compound & space group & case & theory & remark & result \\
\hline
BaSrAg2As2 & P-62m & - & ML-r2SCAN meta-GGA & without LO-TO splitting & top zone-centre optical mode 170 cm-1 \\
interface between Zr$_3$Ir and 3C-SiC(001) & - & - & ML-r2SCAN with HSE06 band edges & this method failed a lab check & n-SBH 0.34 eV \\
U$_2$Cu$_2$O$_2$SeS & Pm & - & ML-r2SCAN meta-GGA & - & ε$_s$ 23.7 \\
Ba$_2$SnUO$_6$ & Fm-3m & - & ML-r2SCAN+U & - & formation enthalpy -3.00 eV per atom \\
U2PdAu3 & Pmm2 & (010) surface & ML-RPBE & - & DFT (RPBE) adsorption energy for H* -0.12 eV \\
interface between ScCu$_2$Ga and silicon(111), with P segregation & - & - & ML-r2SCAN with HSE06 band edges & this method failed a lab check & n-SBH 0.22 eV \\
a-Te-Hf-O (cation ratio Te:Hf = 86:14) & - & - & ML-r2SCAN with HSE06's shift & a learned potential made the glass; this method failed a lab check & estimated optical band gap (Tauc) 3.62 eV \\
a-Te-Si-As (38 at.% Si and 6 at.% As, balance Te) & - & - & ML-r2SCAN+D3 & a learned potential made the glass & ΔE$_{form}$ 0.02 eV per atom \\